amorphous Ge₁₈S₄₁Te₄₁
functional: ML-r2SCAN+rVV10
remark: a learned potential made the glass
modulus of elasticity: 17.1 GPa

amorphous Ge77Si23 oxide
functional: ML-r2SCAN+rVV10
remark: a learned potential made the glass
modulus of elasticity: 47.7 GPa